Machine-learning estimates, not calculations

polar orthorhombic HfO2 (Pca21), molybdenum substituting for hafnium next to a Sc_Hf substitution
functional: ML-predicted HSE06
binding energy of the pair in charge state -1: 0.04 eV